| compound | theory | remark | result |
|---|---|---|---|
| In0.125Ga0.875P/Al0.4375Ga0.5625As0.5P0.5 interface on a (001) In0.0625Al0.9375P substrate | ML-HSE06+SOC | this method failed a lab check | conduction-band offset (Al0.4375Ga0.5625As0.5P0.5 minus In0.125Ga0.875P) -0.17 eV |
| Al0.1875Ga0.8125N/In0.1875Al0.8125N interface on a (10−10) GaN substrate | ML-HSE06+SOC | this method failed a lab check | conduction-band offset (In0.1875Al0.8125N minus Al0.1875Ga0.8125N) 0.06 eV |
| GaN/In0.375Ga0.625N on GaN(10−10) | ML-HSE06+SOC | this method failed a lab check | conduction-band offset (In0.375Ga0.625N minus GaN) -0.87 eV |
| In0.9375Al0.0625As0.6875Sb0.3125/In0.625Ga0.375As0.625Sb0.375 interface on a (001) GaAs substrate | ML-HSE06+SOC | this method failed a lab check | conduction-band offset (In0.625Ga0.375As0.625Sb0.375 minus In0.9375Al0.0625As0.6875Sb0.3125) 0.16 eV |